Machine-learning estimates, not calculations

formula; method; remark; result
La(111)/rutile-type TiO2(100); ML-r²SCAN+rVV10; this method failed a lab check: a work of adhesion's change between two substrates; work of interfacial separation per unit area 2.06 J m⁻²
Ba(110)/C-terminated Ti3AlC(111); ML-r²SCAN+rVV10; this method has passed no lab check, and failed one on pairs that react; work of interfacial separation per unit area 2.08 J m⁻²
YPt3(100) [Pm-3m]/LaRh(010) [Cmcm] interface; ML-r²SCAN+rVV10; -; interface separation energy 3.63 J m⁻²
Zr3Ge(100) [P4_2/n]/Hf(10-11) [P6_3/mmc] interface; ML-r²SCAN+rVV10; -; interface separation energy 3.42 J m⁻²
Pt2Si(112) [I4/mmm]/LaCuOSe(100) [P4/nmm] interface; ML-r²SCAN+rVV10; this method failed a lab check: work of separation; interface separation energy 1.16 J m⁻²
PtGe(001) [Pnma]/Mn2Au(001) [I4/mmm] interface; ML-r²SCAN+rVV10; -; interface separation energy 2.83 J m⁻²
YAg(110) [Pm-3m]/IrSi(101) [Pnma] interface; ML-r²SCAN+rVV10; -; interface separation energy 2.98 J m⁻²
TbMg(100) [Pm-3m]/Mg2NF(001) [I4_1/amd] interface; ML-r²SCAN+rVV10; this method failed a lab check: work of separation; interface separation energy 1.54 J m⁻²
Mo(110) on HfSi2(111) (C49 structure); ML-r²SCAN+rVV10; this method has passed no lab check, and failed one on pairs that react; work of interfacial separation per unit area 4.26 J m⁻²
LuS(100) [Fm-3m]/CaI2(0001) [P-3m1] interface; ML-r²SCAN+rVV10; this method failed a lab check: work of separation; interface separation energy 0.36 J m⁻²
Ga(111) [Cmce]/SrAg5(10-10) [P6/mmm] interface; ML-r²SCAN+rVV10; -; interface separation energy 1.75 J m⁻²
AgMg(110) on N-ended TaN(11−21) (ε-TaN structure); ML-r²SCAN+rVV10; this method has passed no lab check, and failed one on pairs that react; work of interfacial separation per unit area 2.01 J m⁻²
Fm-3m Co2FeAl(110) on P63/mmc Hf(10-11); ML-r²SCAN+rVV10; -; interface separation energy 4.27 J m⁻²
NiAs(10-10) [P6_3/mmc]/Li3P(0001) [P6_3/mmc] interface; ML-r²SCAN+rVV10; this method failed a lab check: work of separation; interface separation energy 1.02 J m⁻²
NdZn(110) [Pm-3m]/NbAs2(20-1) [C2/m] interface; ML-r²SCAN+rVV10; -; interface separation energy 2.44 J m⁻²
MoSi2(001) [I4/mmm]/BaTiO3(100) [P4mm] interface; ML-r²SCAN+rVV10; this method failed a lab check: work of separation; interface separation energy 1.65 J m⁻²
Imm2 Cu2GeTe3(121) on Fm-3m PbS(110); ML-r²SCAN+rVV10; this method failed a lab check: work of separation; interface separation energy 0.44 J m⁻²
LaSn3(100) [Pm-3m]/CdTe(100) [F-43m] interface; ML-r²SCAN+rVV10; this method failed a lab check: work of separation; interface separation energy 1.08 J m⁻²
Fddd TiSi2(010) on P4/mmm MnPt(101); ML-r²SCAN+rVV10; -; interface separation energy 3.13 J m⁻²
Fm-3m ScB12(100) on P43212 ZnP2(001); ML-r²SCAN+rVV10; this method failed a lab check: work of separation; interface separation energy 2.46 J m⁻²
CuAu(101)/Sb2O3(100); ML-r²SCAN+rVV10; this method failed a lab check: a work of adhesion's change between two substrates; work of interfacial separation per unit area 0.47 J m⁻²
P63/mmc Ti2AlC(0001) on Fm-3m NaCl(110); ML-r²SCAN+rVV10; this method failed a lab check: work of separation; interface separation energy 0.9 J m⁻²
Pt(110) [Fm-3m]/PtGe2(110) [Pnnm] interface; ML-r²SCAN+rVV10; -; interface separation energy 3.75 J m⁻²
Pt3Sn(111) on BaO(110) (rock salt structure); ML-r²SCAN+rVV10; this method failed a lab check: a work of adhesion's change between two substrates; work of interfacial separation per unit area 1.2 J m⁻²